Compound  Symmetry  Functional  Result
ReMn₂Si  I4/mmm, no. 139  ML-r2SCAN  plasma frequency 3.72 eV
Pt₄Ni₂Ga₃Nb₅Ca₂  Pmn2₁, no. 31  ML-r2SCAN  plasma frequency 1.92 eV
Mn₄GeTe₃Se₉  P3̄, no. 147  ML-r2SCAN  plasma frequency 1.49 eV
BiTe₃  P2₁/m, no. 11  ML-r2SCAN+rVV10  plasma frequency 5.55 eV
Rh₄Mn₃Ti  P4/mmm, no. 123  ML-r2SCAN  plasma frequency 3.52 eV
AgZrHfMg  P4mm, no. 99  ML-r2SCAN  plasma frequency 3.66 eV
Pd₂Ir₂Zr  P4/mbm, no. 127  ML-r2SCAN  plasma frequency 4.00 eV
YPd3  Pm-3n  ML-r2SCAN  plasma frequency 4.36 eV
TiGaLa₂Sb₄  P2/m, no. 10  ML-r2SCAN+rVV10  plasma frequency 2.92 eV
La5Y3Al4Cu3  P2/m  ML-r2SCAN  plasma frequency 2.12 eV
Bi4In7Sn6  Im-3m  ML-r2SCAN, from the Fermi surface  mean plasma frequency 5.22 eV
Mg6Nb2Ga3W4  P2  ML-r2SCAN  plasma frequency 3.08 eV
Y₁₂B₂AsP₃  Cm, no. 8  ML-r2SCAN  plasma frequency 1.32 eV
ScZnIr  Imma  ML-r2SCAN  plasma frequency 4.44 eV
As6Ga2Al  Immm  ML-r2SCAN  plasma frequency 2.82 eV
Rh₃V₂Ti₄  C2/m, no. 12  ML-r2SCAN  plasma frequency 2.52 eV